Crystal	Symmetry	Functional	Remark	Result
Hf₉Zn₄Cu₂B₆Os₁₅	P3̄m1, #164	ML-DFT (PBEsol)	-	E_form -0.5 eV per atom
non-crystalline Co₀.₅₈B₀.₂₈Fe₀.₁₄	-	ML-r2SCAN meta-GGA	a learned potential made the glass; the modulus is about 15% above a fully relaxed glass's	Young's modulus (Y) 199 GPa
InTi₉Zr₂SiN₁₇	P3m1, #156	ML-r2SCAN meta-GGA	-	high-frequency dielectric constant ε∞ (r2SCAN) 11
Mg₀.₄₄Ca₀.₃₂B₀.₂₄O₁.₁₂ glass	-	ML-r2SCAN+rVV10	a learned potential made the glass	density 2.8 g/cm^3
Al₃Y₅Sr₃Te₂S₁₃	Cmmm, #65	ML-r2SCAN meta-GGA	-	shear elastic modulus 28 GPa
Ag₃BaAs₂	C2/m, #12	ML-r2SCAN meta-GGA	-	resistivity ρ at 300 K 77 micro-ohm cm
InAs/In0.1875Al0.75Ga0.0625As0.125Sb0.875 on In0.625Al0.375As(001)	-	ML-HSE06 + SOC	this method failed a lab check	valence band lineup (first layer measured from the second layer) -0.4 eV
In₃AlP₃N	Cm, #8	ML-r2SCAN, quasi-harmonic to first order	-	average linear CTE at 300 K (r2SCAN) 5 10⁻⁶/K